At the ML-r²SCAN level, Cs3Sr2F7 in I4/mmm shows a distance to the next valence band of 0.00 eV.
At the ML-r2SCAN+rVV10 level, Rb4TaCoNi2S8 in Fddd shows a distance to the next valence band of 0.00 eV.
According to ML-r2SCAN+rVV10, Na2Li3I4Br in R-3c has a distance to the next valence band of 0.00 eV.
According to ML-r²SCAN, CsInAs2O7 in P-1 has a distance to the next valence band of 0.01 eV.
At the ML-r2SCAN+rVV10 level, NaPF4 in P21/c shows a distance to the next valence band of 0.00 eV.
At the ML-r²SCAN level, ZnAuF5 in P-1 shows a distance to the next valence band of 0.34 eV.
At the ML-r²SCAN level, Fr2K4Mg2O5 in C2/m shows a distance to the next valence band of 0.01 eV.
According to ML-r²SCAN, C19H13BrO3S in P-1 has a distance to the next valence band of 0.03 eV.